# Predictions of a model fitted to DFT for materials that may not exist (not first-principles results)

We ran ML-r²SCAN on intermetallic Y2HfCu6 (space group Ibam, orthorhombic) and found that its interband ε_2 at 1.25 eV is 34.8.
We ran ML-r²SCAN on dysprosium osmium boride (DyOsB4) (space group Pbam, orthorhombic) and found that its interband ε_2 at 1.25 eV is 15.1.
When intermetallic In4Pd15Sr (space group P4/mmm, tetragonal) is calculated with ML-r²SCAN, the interband ε_2 at 1.25 eV is 25.6.
When intermetallic CaTiTa (space group P4/nmm, tetragonal) is calculated with ML-r²SCAN, the interband ε_2 at 1.25 eV is 31.0.
When Ga8Zn2Al (space group C2/m) is calculated with ML-r²SCAN, the interband ε_2 at 1.25 eV is 57.9.
When intermetallic Sr2Bi2RhAu6 (space group C2/m, monoclinic) is calculated with ML-r²SCAN, the interband ε_2 at 1.25 eV is 27.9.
We ran ML-r²SCAN on chromium tantalum nitride (CrTa17N9) (space group R32, rhombohedral) and found that its interband ε_2 at 1.25 eV is 32.3.
When intermetallic BaLa2Ga2 (space group P4/mbm, tetragonal) is calculated with ML-r²SCAN, the interband ε_2 at 1.25 eV is 27.6.
We ran ML-r²SCAN on intermetallic V6InBi (space group Pm-3, cubic) and found that its interband ε_2 at 1.25 eV is 29.4.
When intermetallic PdNiAuZn (space group P4/mmm, tetragonal) is calculated with ML-r²SCAN, the interband ε_2 at 1.25 eV is 30.7.
We ran ML-r²SCAN on Sr6TiVZn3Pd15 (space group Cmcm) and found that its interband ε_2 at 1.25 eV is 26.6.
We ran ML-r²SCAN on SmZr2As2 (space group P4/nmm) and found that its interband ε_2 at 1.25 eV is 19.2.
We ran ML-r²SCAN on Ti2CTe (space group P63/mmc, hexagonal) and found that its interband ε_2 at 1.25 eV is 26.0.
When intermetallic Cr5Au2 (space group I4/mmm, tetragonal) is calculated with ML-r²SCAN, the interband ε_2 at 1.25 eV is 25.9.
We ran ML-r²SCAN on Ca3La3Fe16PdPt (space group R-3m) and found that its interband ε_2 at 1.25 eV is 31.1.
When Au12Hg10Ni6Ga9Dy3 (space group R-3m, rhombohedral) is calculated with ML-r²SCAN, the interband ε_2 at 1.25 eV is 32.8.
We ran ML-r²SCAN on Sr2Ga3CoAu17 (space group R-3m) and found that its interband ε_2 at 1.25 eV is 33.0.
When intermetallic Ba2Rh3Fe2 (space group C2/m, monoclinic) is calculated with ML-r²SCAN, the interband ε_2 at 1.25 eV is 24.5.
We ran ML-r²SCAN on Mn5Ge3B (space group P63/mcm, hexagonal) and found that its interband ε_2 at 1.25 eV is 27.5.
When intermetallic Y2GaAu3In2 (space group P-6m2, hexagonal) is calculated with ML-r²SCAN, the interband ε_2 at 1.25 eV is 25.1.
We ran ML-r²SCAN on Ga2Sc6CO (space group Fm-3m, cubic) and found that its interband ε_2 at 1.25 eV is 10.2.
We ran ML-r²SCAN on RhZn6Tl2GdCa3 (space group R-3m, rhombohedral) and found that its interband ε_2 at 1.25 eV is 31.5.
We ran ML-r²SCAN on barium rhodium boride (BaRh4B4) (space group P42/n, tetragonal) and found that its interband ε_2 at 1.25 eV is 21.6.
We ran ML-r²SCAN on Zn2Ag2Rh (space group I4/mmm) and found that its interband ε_2 at 1.25 eV is 25.9.
We ran ML-r²SCAN on LaIrAl (space group Amm2) and found that its interband ε_2 at 1.25 eV is 29.3.
When intermetallic V3GaNi7Ir2 (space group Amm2, orthorhombic) is calculated with ML-r²SCAN, the interband ε_2 at 1.25 eV is 52.1.
When yttrium ruthenium aluminum silicide (Y2Ru5AlSi2) (space group P4/mbm, tetragonal) is calculated with ML-r²SCAN, the interband ε_2 at 1.25 eV is 14.9.
We ran ML-r²SCAN on Y2Pt2Sn3 (space group C2/m) and found that its interband ε_2 at 1.25 eV is 29.0.
We ran ML-r²SCAN on Au21Ag5Zn14Nb3Ba7 (space group Cmm2, orthorhombic) and found that its interband ε_2 at 1.25 eV is 32.9.
When intermetallic Sr2GaSn (space group P21/m, monoclinic) is calculated with ML-r²SCAN, the interband ε_2 at 1.25 eV is 11.7.
We ran ML-r²SCAN on yttrium tantalum cobalt boride (YTa3Co7B3) (space group Cmcm, orthorhombic) and found that its interband ε_2 at 1.25 eV is 33.9.
We ran ML-r²SCAN on intermetallic Mg7ZrIrRh2 (space group P-4m2, tetragonal) and found that its interband ε_2 at 1.25 eV is 28.1.